{"compound": "Sm2Mo2O7", "space_group": "P-1", "method": "ML-r2SCAN+U and HSE06", "highest polar longitudinal optical phonon frequency [cm⁻¹]": 744}
{"compound": "Sr3YPd8", "space_group": "#160", "method": "ML-r2SCAN", "σ_abs/V for a small spherical nanoparticle in water at λ = 400–700 nm [μm²/μm³]": 19.0}
{"compound": "LiRhS2", "space_group": "#47", "system": "temperature: 300 K", "method": "ML-r2SCAN", "four-phonon share of heat-carrying phonon scattering in per cent": 17.7}
{"compound": "Ca6Sc4Mg19", "space_group": "#216", "method": "ML-r2SCAN", "E [GPa]": 55}
{"compound": "CdCeAg2Br8", "space_group": "#2", "method": "ML-r2SCAN+rVV10 shifted to the HSE06 gap", "predicted E_onset − E_g [eV]": 0.112}
{"compound": "C5H10N2S5", "space_group": "#2", "method": "ML-r2SCAN+rVV10 shifted to the HSE06 gap", "direct optical absorption onset E_onset at 10 μm⁻¹ [eV]": 3.95}
{"compound": "Sr3Ga2SnSi", "space_group": "#44", "method": "ML-r2SCAN", "B [GPa]": 44}
{"compound": "Mn2AlSbO6", "space_group": "#14", "method": "ML-r2SCAN+U", "frequency of the highest longitudinal optical (LO) mode at the Γ point [cm⁻¹]": 759}
{"compound": "V9Zn10As6Pd12Ru9", "space_group": "#155", "method": "ML-r2SCAN", "N(E_F) [per eV per atom]": 0.416}
{"compound": "LaCu2O4", "space_group": "Pmmm", "method": "ML-r2SCANh", "site magnetic moment (max.) [μ_B]": 0.60}
{"compound": "MgLi3Co4", "space_group": "#166", "method": "ML-r2SCAN", "CIELAB lightness L*": 80.9}
{"compound": "CsAl3(SeO4)2(OH)6", "space_group": "#140", "method": "ML-r2SCAN+U", "frequency of the highest longitudinal optical (LO) mode at the Γ point [cm⁻¹]": 3778}